chalcopyrite MgGeP2, (001) facet by ML-r2SCAN meta-GGA → E_SS − E_V (filled surface states) 0.510 eV
SnCaO4 (P21/c), (10-1) surface by ML-r2SCAN+U → E_SS − E_V (filled surface states) 0.361 eV
BiSc3O6 (#4), (100) facet by ML-r2SCAN meta-GGA → E_SS − E_V (filled surface states) 0.159 eV
RbSbS2 (P-1), (1-12) surface by ML-r2SCAN+rVV10 → E_SS − E_V (filled surface states) 0.198 eV
MgSiN2 (#122), (101) facet by ML-r2SCAN meta-GGA → E_SS − E_V (filled surface states) 0.97 eV
AuInMoS4 (#7), (010) facet by ML-r2SCAN+rVV10 → E_SS − E_V (filled surface states) 0.198 eV
Sr3AsP (#62), (001) facet by ML-r2SCAN+rVV10 → E_SS − E_V (filled surface states) 0.177 eV
Sr8Al10O5(BO3)12 (P-1), (10-1) surface by ML-r2SCAN meta-GGA → E_SS − E_V (filled surface states) 0.63 eV
SrMgSi2O6 (#15), (001) facet by ML-r2SCAN meta-GGA → E_SS − E_V (filled surface states) 0.60 eV
Sr3InRu2O9 (#194), (10-10) facet by ML-r2SCAN meta-GGA → E_SS − E_V (filled surface states) 0.216 eV
Sr5Sb2O2 (Pnma), (101) surface by ML-r2SCAN meta-GGA → E_SS − E_V (filled surface states) 0.229 eV
Mg2CaB6O12 (#167), (01-15) facet by ML-r2SCAN meta-GGA → E_SS − E_V (filled surface states) 1.11 eV
Rb2CrO4 (#62), (010) facet by ML-r2SCAN meta-GGA → E_SS − E_V (filled surface states) 0.363 eV
K2NaRh(CN)6 (#14), (001) facet by ML-r2SCAN meta-GGA → E_SS − E_V (filled surface states) 0.205 eV
TcNpS2F8 (P21/c), (10-2) surface by ML-r2SCAN+rVV10 → E_SS − E_V (filled surface states) 0.259 eV
Li3(CO3)I (R-3c), (0001) surface by ML-r2SCAN meta-GGA → E_SS − E_V (filled surface states) 0.349 eV
CuZn2(PO4)2 (#2), (011) facet by ML-r2SCAN meta-GGA → E_SS − E_V (filled surface states) 0.253 eV
Na4SO5 (#15), (110) facet by ML-r2SCAN meta-GGA → E_SS − E_V (filled surface states) 0.400 eV
Mn2TiS6 (P-31m), (0001) surface by ML-r2SCAN+U → E_SS − E_V (filled surface states) 0.156 eV
SnNb2O7 (#8), (010) facet by ML-r2SCAN meta-GGA → E_SS − E_V (filled surface states) 0.57 eV
NiAlCrO4 (#74), (001) facet by ML-r2SCAN+U → E_SS − E_V (filled surface states) 0.451 eV
NaCuNiSnO4 (#10), (110) facet by ML-r2SCAN meta-GGA → E_SS − E_V (filled surface states) 0.300 eV
KNdGeS4 (P21), (10-1) surface by ML-r2SCAN+rVV10 → E_SS − E_V (filled surface states) 0.335 eV
Ca3MgSi2O8 (P21/c), (20-1) surface by ML-r2SCAN meta-GGA → E_SS − E_V (filled surface states) 0.87 eV
Na2Ni5CoO12 (P2/m), (001) surface by ML-r2SCAN+U → E_SS − E_V (filled surface states) 0.130 eV
Ra2MgTeO6 (Fm-3m), (110) surface by ML-r2SCAN meta-GGA → E_SS − E_V (filled surface states) 0.67 eV
Al2(SiH4)(NH2) (#148), (0001) facet by ML-r2SCAN meta-GGA → E_SS − E_V (filled surface states) 0.169 eV
BaNb2O6 (C2/m), (100) surface by ML-r2SCAN meta-GGA → E_SS − E_V (filled surface states) 0.501 eV
Pr2Ti2O7 (#12), (111) facet by ML-r2SCAN meta-GGA → E_SS − E_V (filled surface states) 0.151 eV
HfTi2O6 (#12), (010) facet by ML-r2SCAN meta-GGA → E_SS − E_V (filled surface states) 0.290 eV
SrSb2O6 (P-31m), (0001) surface by ML-r2SCAN meta-GGA → E_SS − E_V (filled surface states) 0.217 eV
La2O3 (#12), (001) facet by ML-r2SCAN meta-GGA → E_SS − E_V (filled surface states) 0.177 eV